Properties predicted by machine learning for possibly hypothetical materials

* potassium lithium indium arsenide (K2LiInAs2) [#64], Te_As defect: ML-HSE06 (remark: further charges may be stable) charge-state transition level (+1/0) referenced to the VBM 1.40 eV